# ML estimates for possibly hypothetical materials (not calculations)

According to ML-BEEF-vdW, on RPBE's structures, the (116) surface of GaSn2Ge (space group I-42d) has an energy of adsorption E_ad of oxygen at the BEEF-vdW level of -0.1 eV.
At the ML-r2SCAN meta-GGA level, CsCaRhF6 (space group P4/n) shows an ε_s of 7.
According to ML-r2SCAN meta-GGA, ErSi on top of O-terminated diamond(110) has an interface energy per unit area of -3.4 J m-2.
At the ML-r2SCAN meta-GGA level, Sr2ZnSi2O7 (space group P213) (at 300 K) shows an isotopically pure κ_ph of 1.4 W/(m·K).
According to ML-r2SCAN meta-GGA, Ra2Mg3H10 (space group C2/m, no. 12) has an average LTC at 300 K excluding isotope scattering, from r2SCAN Boltzmann transport calculations of 4 W/(m·K).
According to ML-r2SCAN meta-GGA, Gd2Y3Sc27O48 (space group R-3, no. 148) has a hole eff. mass of 7 mₑ.
According to ML-RPBE, a (100) slab of GaSbO4 (space group Cmmm, no. 65) has a RPBE E_ad(CO) of -0.5 eV.
At the ML-r2SCAN with hybrid band edges level, the Ca0.6Y0.4O1.2/GaN interface (remark: a learned potential made the glass; this method failed a lab check) shows an electron barrier from GaN into Ca0.6Y0.4O1.2 of 1.2 eV.
According to ML-HSE06 hybrid DFT, a (111) slab of FrRbO2 (space group P4/nbm, no. 125) (from the bulk band edges) has an ionization potential of 2.4 eV.
At the ML-r2SCAN meta-GGA level, the (20-1) surface of Au7Sn2Ge2 (space group C2/m) shows a γ_surf of 0.6 J m-2.
According to ML-r2SCAN meta-GGA, Mn12GaBRu12 (space group P4mm, no. 99) has a plasma frequency of 3.1 eV.
According to ML-r2SCAN meta-GGA, NaLa2UCu3Se7 (space group P2_1/c, no. 14) has a heat of formation of -1.4 eV per atom.
According to ML-r2SCAN meta-GGA, amorphous Zr41Ta31Pb28 oxynitride with 7% N (remark: a learned potential made the glass) has a low-frequency dielectric constant of 23.
At the ML-r2SCAN meta-GGA level, a (102) slab of HgCdZn2S4 (space group I-42m, no. 121) shows a γ_surf of 0.4 J m-2.
According to ML-r2SCAN meta-GGA, the amorphous SiO2/HfO2 interface modified by an oxide layer of 50 at.% Nb and 50 at.% Yb on a cation basis (remark: a learned potential made the glass; this method failed a lab check; the HfO2 is largely crystalline) has a threshold-voltage change (ΔV_TH) of -0.08 V.
According to ML-r2SCAN meta-GGA, TiNb6Mn2 (space group C2/m, no. 12) has a B_0 of 154 GPa.